Predictions of a model fitted to DFT for known or invented materials (not first-principles results)

an ML model of a dielectric-dependent hybrid + SOC run on AgNbO3/CaZrO3 on LSAT(001) (remark: this method failed a lab check) finished: conduction band offset Ec(CaZrO3) − Ec(AgNbO3) = 2.8 eV
an ML model of a dielectric-dependent hybrid + SOC run on β-(AlxGa1−x)2O3 (x = 0.25)/β-AlInxGa1−xO3 (x = 0.5) grown on β-Ga2O3(−201) (remark: this method failed a lab check) finished: conduction band offset Ec(β-AlIn0.5Ga0.5O3) − Ec(β-Al0.5Ga1.5O3) = 0.0 eV
an ML model of a dielectric-dependent hybrid + SOC run on β-AlxIn1−xGaO3 (x = 0.75)/β-(AlxGa1−x)2O3 (x = 0.75) grown on β-Ga2O3(−201) (remark: this method failed a lab check) finished: conduction band offset Ec(β-Al1.5Ga0.5O3) − Ec(β-Al0.75In0.25GaO3) = 0.7 eV
an ML model of a dielectric-dependent hybrid + SOC run on K0.5Na0.5Ta0.5Nb0.5O3/LaAl0.25Sc0.75O3 on La0.5Y0.5ScO3(001) (remark: this method failed a lab check) finished: conduction band offset Ec(LaAl0.25Sc0.75O3) − Ec(K0.5Na0.5Ta0.5Nb0.5O3) = 2.9 eV